Provenance: each value below was estimated by a machine-learned model emulating the named method, and none was calculated or measured. Some random noise has been added.

For the vacancy–zinc complex (Va$_{Si}$–Zn$_{Si}$) in zinc-blende SiGe (alloy with ordered site occupancy), we find the estimated HSE binding energy (positive if they attract) (between neutral defects) to be 0.9 eV.
Applied to the complex formed when the Cr interstitial joins the vacancy-centred Sn2V cluster in Si (silicon), estimated HSE gives the sequential binding energy (energy with which the preformed neutral cluster holds one further neutral interstitial) as 2.3 eV.
Based on estimated HSE, the pair binding energy (energy cost of separating the pair) for neutral pair from neutral constituents for interstitial Mn next to interstitial Zr in cubic BAs (F-43m) is estimated at 1.34 eV.
What does estimated r²SCAN+rVV10 give for the relaxed work of separation of WB(112) covered first with C impurities at 4.3e14 cm⁻² and then with NiAl(110) (remark: this method has passed no lab check, and failed one on pairs that react)? about 2.8 J/m^2.
The predicted segregation energy per dopant atom for the Te-on-Si substitution at the CaAl2 (relaxed from COD 1010450)/Si(111) interface (remark: an idealized interface), using estimated r²SCAN, is -2.8 eV.
The estimated r²SCAN result for the relaxed film-substrate work of separation of TaN-terminated Ta2N(10-11) covered first with 7.1e14 B atoms per square centimetre and then with Ba(110) (remark: not checked against measurements) is about 1.47 J/m^2.
At the estimated HSE level, the complex binding energy (neutral pair from neutral constituents, positive means attraction) for an interstitial Ni atom complexed with an O monovacancy (Niᵢ–V_O) in cubic O₃Sc₂ (Ia-3) is 2.41 eV.
The relaxed interfacial work of separation obtained with estimated r²SCAN for TiN(110) coated with Nb(110), with P at 3/4 monolayer coverage at the boundary (remark: not checked against measurements) is 1.7 J/m^2.
The entry for a film of Ag(111) on Sr-terminated SrHfO3(010) with Mn at an areal density of 3.5 nm^-2 at the interface (remark: not checked against measurements) records the estimated r²SCAN separation energy per unit area (after relaxation, impurity kept on the side that minimizes the energy) as about 1.3 J/m^2.
Estimated HSE predicts the binding energy (positive if they attract) (between neutral defects) for a pair made of H at an interstitial site and W at an interstitial site in h-BN to be about 2.54 eV.
The attachment energy (one extra neutral interstitial joining a neutral cluster, positive if bound) for the complex formed when the Au_i defect joins the vacancy-centred Te2V cluster in diamond-cubic Ge (Fd-3m), according to estimated HSE, is 3.1 eV.
If estimated r²SCAN is used for the S_i defect sitting between the IrSi film and the SiGe(110) surface (remark: an idealized interface), the resulting segregation energy (final minus initial energy as the dopant leaves the semiconductor interior for the best interface site) is -3.06 eV.
Within estimated HSE, the binding energy (positive if they attract) (between neutral defects) for a vacancy–Co defect pair (V$_{Al}$–Co$_{Al}$) in theta-Al$_2$O$_3$ comes to 0.67 eV.
At the estimated r²SCAN level, the interfacial segregation energy (energy at the preferred interface site, taking the semiconductor interior as zero) for an extra Al atom between lattice sites at the interface of Tb2O3 on Si(001) (remark: an idealized interface; a learned potential made the glass) is -4.5 eV.
The pairing energy (neutral pair from neutral constituents, > 0 is attractive) for the S_Ge–S_Ge complex in α-germanium, according to estimated HSE, is about 1.8 eV.
What does estimated HSE give for the binding energy (positive if they attract) (between neutral defects) of a nearest-neighbor Y_Ge–W_i pair in zinc-blende SiGe (chemically ordered alloy)? about 1.91 eV.
The trap binding energy (last interstitial only, all species neutral, positive if trapped) that estimated HSE assigns to the defect in diamond cubic Si made by adding the C_i defect to a vacancy decorated with four As on adjacent substitutional sites is -0.12 eV.
